{"formula": "monoclinic K2Ca6Si4O15", "sg": "P2/c", "case": "chlorine atom occupying an oxygen lattice site (Cl_O)", "xc": "ML-r2SCAN with HSE06 band edges", "remark": "further charges may be stable", "charge-state transition level (0/1+) referenced to the VBM [eV]": 5.53}
{"formula": "bcc niobium", "case": "dilute Al dopant", "xc": "ML-r2SCAN", "solution energy relative to the elemental solute [eV]": -0.75}
{"formula": "InGaAs (In fraction 0.25)/GaAsP (P fraction 0.25) heterojunction, (001) orientation, at the in-plane lattice constant of GaAs", "xc": "ML-HSE06 with spin–orbit coupling", "remark": "this method failed a lab check", "CBO (GaAs0.75P0.25 relative to In0.25Ga0.75As) [eV]": 0.38}
{"formula": "hexagonal zinc selenide (ZnSe)", "sg": "P63/mmc", "case": "(11-24) surface", "xc": "ML-r2SCAN+rVV10", "ionisation energy [eV]": 5.66}
{"formula": "triclinic Hf3Zr5VGa", "sg": "P-1", "case": "(10-1) surface", "xc": "ML-r2SCAN+rVV10", "WF [eV]": 3.59}
{"formula": "Si0.7Nb0.3O2.15 on top of gallium arsenide", "xc": "ML-r2SCAN with hybrid band edges", "remark": "a learned potential made the glass; this method failed a lab check", "conduction-edge offset (Si0.7Nb0.3O2.15 minus GaAs) [eV]": 1.64}
{"formula": "niobium on α-Ga2O3(0001)", "xc": "ML-r2SCAN with HSE06 band edges", "remark": "this method failed a lab check", "φBn [eV]": 0.32}
{"formula": "bismuth(0001) contact to monolayer hafnium disulfide", "xc": "ML-r2SCAN+rVV10", "unrelaxed work of separation W_sep [J/m^2]": 0.29}